Estimated by a model fitted to DFT

ML-HSE06 predicts that a vacancy–K defect pair (V_O–Kᵢ) in monoclinic hafnium(IV) oxide has a binding energy (positive if they attract) (v_O(-1) + K_i(0) → v_O–K_i(-1)) of 1.53 eV.
ML-HSE06 predicts that migration of the Cr interstitial in magnesium monoxide (q = +2) has a migration barrier of 0.68 eV.
ML-predicted HSE06 gives a Ba–Na defect pair (Ba_W–Na_W) in 2H-tungsten(IV) selenide in P6₃/mmc a binding energy (positive if they attract) (Ba_W(-1) + Na_W(-2) → Ba_W–Na_W(-3)) of 1.3 eV.
estimated HSE06 gives migration of the N interstitial in rutile tin(IV) oxide (q = +5) a migration barrier of 0.99 eV.
ML-estimated HSE06 predicts that a P–S defect pair (P_N–S_N) in aluminium nitride (remark: shallow levels aren't counted) has a transition level above valence band (+1/0) of 5.22 eV.
ML-predicted HSE06 predicts that a Ga–K defect pair (Ga_Si–Kᵢ) in β-trisilicon tetranitride in P6₃/m has a binding energy (positive if they attract) (Ga_Si(-1) + K_i(-1) → Ga_Si–K_i(-2)) of 0.06 eV.
ML-HSE06 gives migration of the As interstitial in bixbyite scandium sesquioxide (q = +3) a migration barrier of 1.9 eV.
ML-estimated HSE06 predicts that a B–Be defect pair (B_In–Be_In) in indium monophosphide has a binding energy (positive if they attract) (B_In(0) + Be_In(-1) → B_In–Be_In(-1)) of -0.16 eV.
ML-HSE06 gives a Nb–Ni defect pair (Nb_Ga–Niᵢ) in beta-gallium sesquioxide in C2/m a binding energy (positive if they attract) (between neutral defects) of 0.34 eV.
estimated r²SCAN gives vacancy-assisted diffusion of substitutional Ag on Ta sites in rocksalt tantalum(IV) carbide a migration barrier of 4.31 eV.
ML-HSE06 gives Ga on Hf's site next to Li on Zr's site in HfZrO4 in Pc (an ordered alloy) (remark: shallow levels aren't counted) a transition level above valence band (-2/-4) of 1.96 eV.
ML-predicted r²SCAN predicts that Ta migration by the vacancy mechanism in SiC in F-43m (3C, on Si's site, paired with a vacancy of Si, charge +4) has a migration barrier of 5.26 eV.
ML-predicted HSE06 gives a Ga–Hf defect pair (Ga_La–Hf_La) in hexagonal lanthanum sesquioxide in P3̄m1 (remark: shallow levels aren't counted) a transition level above valence band (+1/-1) of 4.29 eV.
surrogate HSE06 predicts that a C–Cu defect pair (C_Mo–Cuᵢ) in 2H-moly disulfide in P6₃/mmc has a binding energy (positive if they attract) (C_Mo(-1) + Cu_i(+1) → C_Mo–Cu_i(0)) of 1.22 eV.
ML-predicted HSE06 gives a Li–N defect pair (Li_Si–N_O) in α-quartz silicon(IV) oxide in P3₂21 a binding energy (positive if they attract) (Fermi level at the valence band's top) of 4.34 eV.
surrogate HSE06 predicts that a Ge–Cu defect pair (Ge_Al–Cuᵢ) in alpha-aluminum(III) oxide (remark: shallow levels aren't counted) has a transition level above valence band (+4/+3) of 0.25 eV.